Surrogate-model predictions

Calculations on the silicon–beryllium complex (SiO–BeLa) in hexagonal lanthana with ML-HSE06 (remark: shallow levels aren't counted) yield a (-/2-) double acceptor level above the valence band of 3.73 eV. Calculations on the manganese–carbon complex (MnAl–CN) in wurtzite aluminum nitride (space group P6₃mc) with ML-predicted HSE06 (remark: shallow levels aren't counted) yield a (-/2-) double acceptor level above the valence band of 3.82 eV. Calculations on the beryllium–titanium complex (Beᵢ–Ti_Zr) in monoclinic zirconium dioxide with surrogate HSE06 (remark: shallow levels aren't counted) yield a (+/0) donor level above the valence band of 4.46 eV. With ML-HSE06, we obtain for the cobalt–titanium complex (Coᵢ–Ti_Ga) in α-gallium nitride (remark: shallow levels aren't counted) a (2+/+) double donor level above the valence band of 2.09 eV. With surrogate HSE06, we obtain for the chromium–beryllium complex (Crᵢ–Be_Si) in c-silicon (remark: shallow levels aren't counted) an acceptor ionization energy (0/-) of 0.46 eV. Calculations on the chlorine–boron complex (Clᵢ–B_Sn) in rutile tin dioxide (space group P4₂/mnm) with estimated HSE06 (remark: shallow levels aren't counted) yield a (2+/+) double donor level above the valence band of 0.37 eV. Calculations on the titanium–selenium complex (TiSi–SeC) in 4H-silicon carbide (space group P6₃mc) with estimated HSE06 (remark: shallow levels aren't counted) yield a (+/0) donor level above the valence band of 2.6 eV. Calculations on the hydrogen–calcium complex (Hᵢ–Ca_Si) in low quartz (silica) with ML-estimated HSE06 (remark: shallow levels aren't counted) yield a (+/0) donor level above the valence band of 1.54 eV. With surrogate HSE06, we obtain for the iron–arsenic complex (FeAl–AsO) in sapphire (aluminum oxide) (remark: shallow levels aren't counted) a (3+/2+) triple donor level above the valence band of 1.4 eV. Calculations on Ag on Hf's site next to Si on Hf's site in monoclinic HfO2 (space group P21/c) with ML-estimated HSE06 (remark: shallow levels aren't counted) yield an acceptor ionization energy (0/-) of 0.92 eV. With ML-estimated HSE06, we obtain for the indium–germanium complex (InSi–GeSi) in β-silicon nitride (space group P6₃/m) (remark: shallow levels aren't counted) an acceptor ionization energy (0/-) of 0.51 eV. Calculations on the silicon–selenium complex (Siᵢ–Se_N) in sinoite (disilicon dinitride oxide) with ML-predicted HSE06 (remark: shallow levels aren't counted) yield a (-/3-) transition level above the valence band of 6.36 eV.